the junction between In₀.₂₅Ga₀.₇₅As₀.₂₅P₀.₇₅ and In₀.₃₁₂₅Al₀.₅Ga₀.₁₈₇₅As₀.₂₅P₀.₇₅, strained to GaAs (001) was studied in ML-HSE06 + spin-orbit coupling (remark: this method failed a lab check), where its electron barrier from the first layer into the second equals -0.01 eV.